* SrCuInS₃ in Cmcm: ML-r2SCAN meta-GGA c-axis electron effective mass 0.282 mₑ
* LuNbS2O2 in Pc: ML-r2SCAN meta-GGA c-axis electron effective mass 1.27 mₑ
* Mg2CrTa2O8 in P21: ML-r2SCAN+U c-axis electron effective mass 5.8 mₑ
* LiAc₂AgO₄ in P-1: ML-r2SCAN+U c-axis electron effective mass 0.78 mₑ
* ordered In₀.₅Ga₂.₅S₄ in Cc: ML-r2SCAN+rVV10 c-axis electron effective mass 0.86 mₑ
* SrBe₂As₂ in P-3m1: ML-r2SCAN meta-GGA c-axis electron effective mass 1.26 mₑ
* Ca2Gd2Al3AsO12 in I4/m: ML-r2SCAN meta-GGA c-axis electron effective mass 1.54 mₑ
* C₇H₄S₃ in C2/c: ML-r2SCAN+rVV10 c-axis electron effective mass 3.3 mₑ